Approximate values: calculated results with some random noise added.

The entry for the orthorhombic Sr2Nb2O7(010)/tetragonal HgCdTe2(100) [zincblende (110)] interface records the approximate r2SCAN+rVV10 with HSE06 band edges conduction-band offset (film minus the substrate) as 0.98 eV.
Going by approximate HSE06, the metastable (2-/-) double acceptor level below the conduction band for Al on Hf's site next to Sc on Hf's site in monoclinic HfO2 (P21/c) should be 4.21 eV.
According to approximate r²SCAN, the (0/+) donor level above the valence band for the C–Ge complex (C_N–Ge_Ga) in wurtzite GaN (P6_3mc) equals -0.31 eV.
Approximate r2SCAN+rVV10 unrelaxed work of adhesion for monolayer PtSe2 on Ta2Se: about 0.5 J m-2.
With exchange and correlation described by approximate r²SCAN, the (-/+) transition level above the valence band for the Li–vacancy complex (Li_Ga–V_N) in wurtzite GaN (P6_3mc) is 0.49 eV.
At the approximate r2SCAN+rVV10 with HSE06 band edges level, the valence-band offset (film minus the substrate) for the 6H SiC(0001)A/cubic BP(111)B interface is -1.49 eV.
With exchange and correlation described by approximate HSE06, the E_bind (neutral defects, positive if bound) for C on O's site next to F on O's site in monoclinic HfO2 (P21/c) is 3.24 eV.
We report the approximate r2SCAN+rVV10 with HSE06 band edges Schottky barrier height for holes for the tetragonal Nb3B2(100)/rhombohedral Ba3Nb2O8(01-12) contact (remark: this method failed a lab check: a barrier's change between two metals on one substrate) as 4.17 eV.
For V_Ta-mediated Ag_Ta diffusion in TaN (P-6m2, WC-type), the highest TS energy among impurity hops at the approximate r²SCAN level of theory is about 1.63 eV.
For an interfacial Sc impurity occupying the Al, Ga or In site in the In0.5Al0.5As-on-In0.5Ga0.5As(001) heterostructure (1.44 × 10¹⁴ atoms per square centimeter), the change in band lineup (In0.5Al0.5As minus In0.5Ga0.5As) expected from approximate HSE06 is 0.01 eV.
[approximate HSE06] The E_bind (neutral defects, positive if bound) for the Bi–P complex (Bi_Ge–P_Ge) in diamond-cubic Ge (Fd-3m) is about 0.48 eV.
When Sr0.5Pb0.5HfO3/Ca0.5Pb0.5ZrO3 on KTaO3(001) is treated with approximate dielectric-dependent hybrid with spin–orbit coupling, the valence-band offset (first layer minus the second layer) is about -0.5 eV.
We report the approximate r²SCAN metastable (+/2+) double donor level above the valence band for the Ge–F complex (Ge_Ga–F_i) in wurtzite GaN (P6_3mc) as about -0.16 eV.
Checked the approximate r²SCAN 3D migration barrier for V_Si-mediated Te_Si diffusion in SiC (F-43m, 3C, net charge 0) (remark: r2SCAN's barrier changed by +0.47 eV from the smaller supercell to the larger, so it may not be converged in the cell's size; The program warned of excitonic_instability at the lowest form or on the highest hop, so an electronic state may not be the lowest; At the highest saddle the closed shell isn't the lowest electronic state) and got 5.41 eV.
With exchange and correlation described by approximate HSE06, the (+/2+) double donor level above the valence band for the As–As complex (As_Si–As_Si) in zinc-blende Si0.5Ge0.5 (alloy with ordered site occupancy) (remark: As_Si–As_Si(+2) can rearrange into a lower defect; As_Si–As_Si can rearrange into a lower defect) is about 0.85 eV.
Property: migration energy barrier along the [0 0 1] direction; system: migration of the Zn interstitial in GeO2 (P3_121, α-quartz, doubly positive); approximate HSE06 value: 0.09 eV.
System: F on O's site next to a vacancy of O in wurtzite BeO (P63mc) (remark: F_O–v_O(-2) has rearranged away from the named sites); functional: approximate HSE06; (2-/-) double acceptor level above the valence band: about 8.65 eV.
For the conduction-band offset (film minus the substrate) for the rhombohedral CaPtF6(12-32)/orthorhombic PtO2(010) interface, the approximate r2SCAN+rVV10 with HSE06 band edges value is 1.0 eV.
